Compound; Symmetry; Method; Largest intraband plasma frequency [eV]
SbSeU; P4/nmm; ML-r2SCAN+rVV10; 4.93
Mg-Al-Ga compound Mg2AlGa; P4/mmm; ML-r2SCAN; 9.37
Pr-Ni-Zn compound PrNiZn4; P-6m2; ML-r2SCAN; 4.95
Y6NbNi3Rh4; P4/mmm; ML-r2SCAN; 3.77
AlNiSiTi5; I4/mcm; ML-r2SCAN; 2.28
Cs2V3MoF12; R-3m; ML-r2SCAN+U; 0.38
CCe2N8Ti6; P-4m2; ML-r2SCAN; 3.24
rhodium tantalum carbide RhTaC2; Pnma; ML-r2SCAN; 4.13
Y-Al-Pd-Au compound Y6Al2Pd2Au11; C2/m; ML-r2SCAN; 4.46
GeHf3S2; C2/m; ML-r2SCAN; 4.47
Dy3InSe2; Pmmm; ML-r2SCAN+rVV10; 3.31
thallium cesium cerium oxide Tl4CsCe3O8; R-3m; ML-r2SCAN+U; 0.78
La8Cu2In; C2/m; ML-r2SCAN; 2.59
Ba-V-Ga compound BaV6Ga; R-3m; ML-r2SCAN; 2.34
Ti6RhPt; I-42m; ML-r2SCAN; 2.91
Sc2GaSi; Amm2; ML-r2SCAN; 5.05
Sr-La-Zn-In compound Sr21La3Zn10In2; I-4; ML-r2SCAN; 1.24
MnCo4Nb3; R-3m; ML-r2SCAN; 2.94
Ba6KMnO7Ta; Immm; ML-r2SCAN; 1.80
Au-Ag-In compound Au2Ag2In; P6_3/mmc; ML-r2SCAN; 7.65
Rh-Au-Bi compound RhAuBi6; R-3; ML-r2SCAN; 4.66
Mg-Ta-V-Ru compound Mg6TaVRu8; P4/mmm; ML-r2SCAN; 5.72
La-Ag-Sn compound La11Ag4Sn9; Cmmm; ML-r2SCAN; 2.44
iridium cobalt silicide Ir2CoSi; Cmcm; ML-r2SCAN; 5.39
Ba-Au-Zn-Sn compound BaAuZnSn2; I4mm; ML-r2SCAN; 5.49
Ni-Ir-Ga compound Ni14IrGa; Amm2; ML-r2SCAN; 4.47
Ca2Pd2SrGa; Ibam; ML-r2SCAN; 3.79
RuGe; I41/amd; ML-r2SCAN; 3.39
iridium arsenide Ir25As9; P-3; ML-r2SCAN; 1.90
MnRh4Zn2Ge; P4/mmm; ML-r2SCAN; 4.21
Ca-Mn-Cu compound CaMn2Cu; P2_1/c; ML-r2SCAN; 2.23
RhAg2; I41/amd; ML-r2SCAN; 5.00